## GaRhSe<sub>3</sub> (space group Pnma, orthorhombic)
ML-r²SCAN shifted to the HSE06 gap results
n(589 nm): 3.67

## CaSr2Ga2Sb4 (space group C2/m)
ML-r²SCAN+rVV10 results
elastic tensor component C<sub>66</sub>: 20.3 GPa